Estimated by a model fitted to DFT

{"formula": "P63/mmc Mg(0001) on P21/c Ca3WO6(010)", "xc": "ML-estimated r2SCAN+rVV10", "remark": "this method failed a lab check: work of separation", "interface separation energy [J/m^2]": 1.27}
{"formula": "SrGa4(112) [I4/mmm] on a BaAg2(112) [Imma] substrate", "xc": "ML-estimated r2SCAN+rVV10", "interface separation energy [J/m^2]": 1.38}